Machine-learning estimates, not calculations

surrogate HSE06 gives a complex of an interstitial F atom and a vacancy left by a missing As atom at nearest-neighbour separation in zinc-blende GaAs a neutral complex dissociation energy of 2.46 eV. ML-estimated HSE06 predicts that the F_N-Mn_i complex in h-BN has a binding energy of the complex formed via F_N(-1) + Mn_i(0) → F_N–Mn_i(-1) of 3.78 eV. surrogate HSE06 gives a single F interstitial in the first coordination shell of the B_Hf substitutional defect in monoclinic HfO2 a binding energy (positive if they attract) (B_Hf(0) + F_i(0) → B_Hf–F_i(0)) of 1.84 eV. ML-predicted HSE06 gives a complex of Ge on the Sn site and a Be interstitial in litharge-type SnO a binding energy with pair and constituents neutral of 0.21 eV. ML-predicted HSE06 gives a complex of an extra, interstitial C atom and an extra, interstitial Cu atom in zinc-blende SiGe (an ordered alloy) a complex binding energy with E_F at the valence band's top of 0.61 eV. ML-estimated HSE06 gives the Ge_Si-Se_N pair in beta-Si3N4 a binding energy for E_F pinned at the conduction band's bottom of 0.17 eV. surrogate r2SCAN gives S_int [+2] in GaN (wurtzite) a migration barrier of 1.27 eV. ML-predicted HSE06 gives an iron atom at an interstitial site beside phosphorus in place of one oxygen atom in rutile TiO2 in P42/mnm (remark: shallow levels aren't counted) a E(+6/+3) − E_VBM of 1.96 eV. ML-HSE06 predicts that the Ga_O substitutional defect directly beside Na at a site normally held by Y in cubic Y2O3 has a fixed-charge binding energy (q = -1) of 1.48 eV. estimated HSE06 gives a Cd_Al substitution paired with a Zr_Al substitution in α-Al2O3 in R-3c (remark: shallow levels aren't counted) a transition level above valence band (+2/+1) of 0.12 eV. estimated HSE06 gives interstitial Co in charge state +3 in HfSiO4 in I41/amd (zircon-type) a kinetic barrier to long-range diffusion of 1.05 eV. surrogate HSE06 predicts that an extra, interstitial hydrogen atom beside aluminum in place of one tungsten atom in bulk 2H-WS2 has a pair binding energy for a Fermi level at the valence band's top of 0.97 eV. ML-predicted HSE06 gives the Be interstitial immediately neighbouring a single Be atom replacing Ga in InGaZnO4 in P2/m (an ordered alloy) a binding energy (positive if they attract) (between neutral defects) of 3.78 eV. surrogate HSE06 gives a vacancy of Al next to interstitial F in B3 AlAs (remark: shallow levels aren't counted) a -1/-2 level, VBM-referenced of 1.1 eV. ML-predicted HSE06 predicts that the first-neighbour pair formed by substitutional P on the O site and one Cl atom in place of a host O atom in β-Ga2O3 (remark: shallow levels aren't counted) has a ε(+2/0) referenced to the valence band edge of 2.28 eV. ML-predicted HSE06 predicts that Re on the Zr sublattice next to Mg at a site normally held by Hf in HfZrO4 in Pc (an ordered alloy) has a pair binding energy for a Fermi level at the conduction band's bottom of -0.82 eV. surrogate r2SCAN predicts that the -2 state of the interstitial S atom in InP (zinc-blende) has a long-range migration barrier of 1.12 eV. ML-r2SCAN predicts that S migration by the interstitial mechanism in Sc2O3 in Ia-3 (bixbyite, charge +2) has a diffusion barrier of 1.71 eV. estimated HSE06 predicts that a complex of a Ga_Mg substitution and a Mn atom occupying a Mg site in periclase (MgO) (remark: shallow levels aren't counted) has a -1/-2 ionization level above the VBM of 6.19 eV. surrogate HSE06 gives W on the Al sublattice adjacent to Nb at a site normally held by La in rhombohedral LaAlO3 (remark: shallow levels aren't counted) a E(0/-1) − E_VBM of 4.76 eV. surrogate HSE06 gives the nearest-neighbour configuration of an interstitial K atom and one Te atom in place of a host P atom in zinc-blende GaP a defect-pair binding energy for Te_P(+1) + K_i(+1) + 2 e⁻ → Te_P–K_i(0) of -0.24 eV. surrogate HSE06 predicts that niobium at a silicon site paired with a hydrogen atom at an interstitial site in Si2N2O in Cmc21 (remark: shallow levels aren't counted) has a +1/0 level relative to the VBM of 2.61 eV. ML-estimated HSE06 predicts that F on S's site next to In on Mo's site in bulk 2H-MoS2 has a binding energy (positive if they attract) (F_S(0) + In_Mo(-2) → F_S–In_Mo(-2)) of 0.92 eV. surrogate HSE06 gives Cd on Zr's site next to Hf on Zr's site in monoclinic ZrO2 in P21/c an energy released by the reaction Cd_Zr(0) + Hf_Zr(0) → Cd_Zr–Hf_Zr(0) of 0.06 eV. ML-HSE06 gives a single Sn atom replacing Ce adjacent to one Ni atom in an interstitial position in ceria (CeO2) in Fm-3m (remark: shallow levels aren't counted) a CBM-referenced depth of ε(+1/0) of 1.04 eV. ML-HSE06 predicts that Ta migration by the interstitial mechanism in Si in Fd-3m (diamond-cubic, charge +2) has a migration energy of 2.21 eV. estimated HSE06 gives the V_Al-C_i complex in wurtzite AlN a binding energy (positive if they attract) (v_Al(+1) + C_i(+2) → v_Al–C_i(+3)) of 4.98 eV. ML-r2SCAN gives the N_Si-V_Si pair in the 0 charge state in SiC in F-43m (3C) a diffusion barrier of 6.35 eV. ML-HSE06 predicts that substitutional Nb on the Ge site as a nearest neighbour of Fe on the Ge sublattice in rutile GeO2 in P42/mnm has a charge-conserving binding energy for Fe_Ge(-1) + Nb_Ge(+1) → Fe_Ge–Nb_Ge(0) of 0.65 eV. ML-r2SCAN gives Mn(i) in charge state +1 in SnO2 in P42/mnm (rutile) a migration energy of 0.45 eV. ML-predicted HSE06 gives Pd_int in the 0 charge state in GaSb in F-43m (zinc-blende) a migration barrier of 0.29 eV. ML-predicted HSE06 predicts that a complex of a Sn_B substitution and an extra, interstitial sodium atom in zinc-blende BAs (remark: shallow levels aren't counted) has a ε(+2/0) above the valence band maximum of 1.63 eV.